Machine-learning estimates, not calculations

Compound; Method; Remark; Work of separation [J/m²]
cubic AuZn(100)/cubic Ge(100); ML-estimated r2SCAN+rVV10; this method failed a lab check: work of separation; 1.98
cubic BP(100)/rhombohedral Al4C3(0001); ML-estimated r2SCAN+rVV10; -; 2.03
tetragonal Nb3B2(100)/antifluorite Rh2P(110); ML-estimated r2SCAN+rVV10; -; 4.1
F-43m SiC(111)B on F-43m TmNiSb(110); ML-estimated r2SCAN+rVV10; -; 2.8
orthorhombic V2B3(010)/cubic TiIr3(100); ML-estimated r2SCAN+rVV10; -; 5.62
Pm-3m NdHg(100) on Fm-3m Ni(110); ML-estimated r2SCAN+rVV10; -; 3.79
I-4 Ni3P(100) on P4/nmm TaMoN(001); ML-estimated r2SCAN+rVV10; -; 2.41
hexagonal Nb3S4(10-10)/hexagonal Be(0001); ML-estimated r2SCAN+rVV10; -; 1.69
film of Zn(0001) on N-ended Ta2N(−12−11); ML-estimated r2SCAN+rVV10; this method has passed no lab check, and failed one on pairs that react; 2.08
monoclinic As2S3(010)/orthorhombic ThSe2(001); ML-estimated r2SCAN+rVV10; -; 0.46
Fm-3m MgO(100) on Pbca PdSe2(001); ML-estimated r2SCAN+rVV10; -; 0.56
cubic CsPbF3(100)/tetragonal FeF2(110); ML-estimated r2SCAN+rVV10; -; 0.6
orthorhombic CaNb2O4(100)/tetragonal AgAlSe2(101); ML-estimated r2SCAN+rVV10; -; 1
bcc V(100)/tetragonal RbN3(001); ML-estimated r2SCAN+rVV10; this method failed a lab check: work of separation; 1.89
Pm-3m Po(100) on Cmce Ga(111); ML-estimated r2SCAN+rVV10; -; 0.97
monoclinic TaAs2(20-1)/rock-salt TbN(100); ML-estimated r2SCAN+rVV10; this method failed a lab check: work of separation; 1.25
B2 TiRe(111)/fluorite-type PrH2(111); ML-estimated r2SCAN+rVV10; -; 2.83
P63/mmc Zr(10-11) on P63/mmc Mg(0001); ML-estimated r2SCAN+rVV10; -; 2.11
cubic Ta3Al2C(100)/body-centered tetragonal In(110); ML-estimated r2SCAN+rVV10; -; 2.55
cubic YIr2(111)/rhombohedral HgIn(01-12); ML-estimated r2SCAN+rVV10; -; 2.85
cubic YH2(110)/fluorite-type NiSi2(111); ML-estimated r2SCAN+rVV10; -; 1.97
tetragonal Cu2ZnSiTe4(110)/perovskite LaLuO3(001); ML-estimated r2SCAN+rVV10; -; 0.93
tetragonal Co2B(101)/orthorhombic Ca2Sn(100); ML-estimated r2SCAN+rVV10; this method failed a lab check: work of separation; 1.91
trigonal Ti6O(0001)/cubic TiC(100); ML-estimated r2SCAN+rVV10; -; 3.95
Ru(0001) on Mo-ended MoB2(0001) (rhombohedral MoB2 structure); ML-estimated r2SCAN+rVV10; this method has passed no lab check, and failed one on pairs that react; 5.48
cubic Ir(100)/cubic Ge(100); ML-estimated r2SCAN+rVV10; this method failed a lab check: work of separation; 3.55
tetragonal CuAl2(110)/hexagonal NdGa2(0001); ML-estimated r2SCAN+rVV10; -; 2.55
I4/mmm In(101) on P63mc PbI2(0001) [4H polytype]; ML-estimated r2SCAN+rVV10; this method failed a lab check: work of separation; 0.25
P6222 NbSi2(0001) on P-31m Ta2N(10-10); ML-estimated r2SCAN+rVV10; -; 3.97
hexagonal Y5Ge3(10-10)/rhombohedral NaScO2(0001); ML-estimated r2SCAN+rVV10; this method failed a lab check: work of separation; 0.54
orthorhombic Y3Ge5(011)/CrB-type TaB(111); ML-estimated r2SCAN+rVV10; -; 2.99
Pd(111) on Si3N4(10−10) (α-silicon nitride structure); ML-estimated r2SCAN+rVV10; this method failed its lab check; 2.51